1. Sc$_{4}$RhPt$_{2}$Zn in R$\bar{3}$m: ML-r²SCAN imaginary part of the dielectric constant due to interband transitions at 3 eV 6.13